All values below are estimates from a machine-learned model of what the named method would give, not calculations or measurements. Some random noise has been added.

Surrogate r2SCAN puts the solute segregation energy (energy with the dopant at its preferred interface site less that with it in the semiconductor) for interstitial Nb at the Si(110) face beneath a layer of GdSi2 (remark: an idealized interface) at -2.95 eV.
For reference, the surrogate HSE06 defect-pair binding energy (all species neutral, positive for attraction) for F on the O sublattice and the Sb_Ge substitutional defect side by side in GeO2 (P3121) is 1.7 eV.
Question: For the Pt(001)-on-delafossite-type PdCoO2(01-12) interface carrying 4.4 Cr atoms per square nanometre (remark: not checked against measurements), what is the separation energy per unit area (after relaxation, impurity kept on the side that minimizes the energy) in surrogate r2SCAN? Answer: 1.93 J/m².
Within surrogate r2SCAN, the segregation energy (best interface site versus semiconductor bulk, negative values favour pile-up) for an interface between BaGe and Si(111) containing the Cr_i defect (remark: an idealized interface) comes to -0.4 eV.
The table lists the surrogate r2SCAN segregation energy for a single Pt interstitial at the plane of contact between YPt3 (relaxed from COD 1537937) and Ge(110) (remark: an idealized interface) as -2.2 eV.
The surrogate HSE06 prediction for the pair binding energy of a pair of adjacent defects in Ge (Fd-3m) comprising the Cl-on-Ge substitution and one P atom in place of a host Ge atom (remark: all defects neutral) is 1.41 eV.
Estimated interstitial detachment energy (cost of moving the added interstitial far from the cluster, all species neutral) for a monovacancy with two C substituted in its first shell in silicon after capturing the Al_i defect (surrogate HSE06): 6.23 eV.
Question: For the TiN(001)/Zr-ended SrZrO3(010) (orthorhombic perovskite structure) boundary decorated with N at 1/2 monolayer coverage (remark: not checked against measurements), what is the relaxed work of adhesion in surrogate r2SCAN? Answer: 0.1 J/m2.
In the surrogate HSE06 description of B at a site normally held by Ti as a nearest neighbour of La substituting for Ti in TiO2 (P42/mnm), the association energy (energy released on pairing, with all species neutral) is 0.6 eV.
Estimated relaxed interfacial work of separation for RuSi(110) (caesium chloride structure) coated with Fe(110), with 4.2 atoms/nm² of Cr at the boundary (remark: this method has passed no lab check, and failed one on pairs that react) (surrogate r2SCAN+rVV10): 4.0 J/m2.
In the surrogate r2SCAN description of CuPd(110) on GeO2(110) (rutile structure) with H at a dose of 3.7e14 cm^-2 trapped beneath the film (remark: not checked against measurements), the work of separation (relaxed, with the impurity staying on whichever surface gives the lower energy) is 0.7 J/m².
The short answer is that the surrogate r2SCAN relaxed interfacial work of separation for the Pb(111)/B-ended TaB2(0001) (aluminium diboride structure) junction incorporating F impurities at 8.1e14 cm⁻² (remark: not checked against measurements) is about 0.4 J/m².
